Machine-learning estimates, not calculations

Formula, Theory, Remark, Interfacial work of separation [J/m²]
cubic PrB6(111) on tetragonal TbPO4(110), ML-predicted r²SCAN+rVV10, this method failed a lab check: work of separation, 1.17
P63/mmc Ti2GaN(0001) on F-43m InP(110), ML-predicted r²SCAN+rVV10, this method failed a lab check: work of separation, 3.04